Surrogate-model predictions

At the ML-estimated r2SCAN+rVV10 level, Al-terminated Nb2AlC(0001) covered by Al3Sc(111) (remark: this method has passed no lab check, and failed one on pairs that react) shows an interfacial cleavage energy of 2.59 J m⁻².
According to ML-estimated r2SCAN+rVV10, the C49 zirconium disilicide (010)/cubic cesium hexachlorostannate (100) interface (remark: this method failed a lab check: work of separation) has a work of separation (WoS) of 0.43 J m⁻².